Rough figures, taken from calculations and perturbed at random.

For a complex of a Ge substitutional on Zr and a Mg substitutional on Zr in monoclinic ZrO2 (remark: the host may rearrange around Ge_Zr–Mg_Zr(0)), we find the approximate HSE06 binding energy (positive if they attract) (between neutral defects) to be about 0.3 eV.
As for F on O's site next to a vacancy of O in monoclinic HfO2 (P21/c), the transition level above valence band (+2/+1) with approximate r²SCAN comes out at 3.65 eV.
Within the approximate r²SCAN+rVV10 with HSE06 band edges approximation, the electron barrier from the lower sheet into the upper for the 2D heterostructure Mg(OH)2/CdBr2 takes the value 2.9 eV.
Note that the approximate HSE06 segregation energy (from the interior of Si0.75Ge0.25) for O as an interstitial at the interface of Si0.75Ge0.25 on Si(001) (1.69×10¹⁴ per cm²) (remark: the alloy is an ordered stand-in; a nearly equal site gives another shift) is 0.1 eV.
Note on In migration by the vacancy mechanism in Ni (Fm-3m, fcc, on Ni's site, paired with a vacancy of Ni): solute-vacancy binding energy (positive if they attract) with approximate r²SCAN is about 0.37 eV.
With the approximate r²SCAN functional, the segregation energy at the deepest site for Ti in Ag at 450 K works out to -0.3 eV.
When a complex of an O vacancy defect and a Zr vacancy defect in monoclinic ZrO2 (remark: v_Zr can rearrange into a lower defect) is treated with approximate HSE06, the binding energy (positive if they attract) (Fermi level at the conduction band's bottom) is about 0.22 eV.
